| crystal | space group | system | method | surface energy [J/m2] |
|---|---|---|---|---|
| YGaCr2 | Cmcm, No. 63 | (1 5 1) surface plane | ML-DFT-r2SCAN | 1.47 |
| NbCoP | Pnma | (001) surface | ML-DFT-r2SCAN | 2.54 |
| LiCaSnGe2 | I-4m2, No. 119 | (1 0 3) surface plane | ML-DFT-r2SCAN | 0.49 |
| NaSrBP2O8 | Cc, No. 9 | (1 0 -1) surface plane | ML-DFT-r2SCAN | 0.66 |
| Sc4Se3S2 | C2/m, No. 12 | (3 1 -2) surface plane | ML-DFT-r2SCAN | 0.50 |
| ThPtFe | P-62m, No. 189 | (21-30) surface plane | ML-DFT-r2SCAN | 1.48 |
| Sc2InAlC | P4/mmm, No. 123 | (1 0 1) surface plane | ML-DFT-r2SCAN | 1.65 |
| Ge8Te3 | Pmm2 | (122) surface | ML-r2SCAN+rVV10 | 0.58 |
| Si4Sn2O | Fd-3m | (111) surface | ML-DFT-r2SCAN | 0.57 |
| RbHgCl3 | C2/m, No. 12 | (1 3 1) surface plane | ML-r2SCAN+rVV10 | 0.21 |
| ZnO | P6_222, No. 180 | (11-21) surface plane | ML-DFT-r2SCAN | 1.14 |
| Ca2Be2AsPN6 | Pbca, No. 61 | (1 0 2) surface plane | ML-DFT-r2SCAN | 1.37 |